Surrogate-model predictions

HfO₂ [Pca2₁], H interstitial paired with Mn at the Hf position; estimated HSE (remark: shallow levels aren't counted); (0/+) charge transition level above the VBM: 1.8 eV